ML estimates for possibly hypothetical materials (not simulated directly)

monoclinic N64W15Zn47Zr2 [Cm] by ML-HSE06 => predicted band gap 3.15 eV
amorphous SiO2–HfO2 dielectric stack incorporating a layer of Ag–Be–O with cation fractions of 75% Ag and 25% Be by ML-r2SCAN (remark: a learned potential made the glass; this method failed a lab check; the HfO2 is largely crystalline) => threshold-voltage change (ΔV_TH) -0.816 V